Neural-network predictions for known or invented materials (not calculations)

[ML-r²SCAN] monoclinic Na2Tl2B10O17 (space group C2/c): effective mass of electrons = 1.64 m₀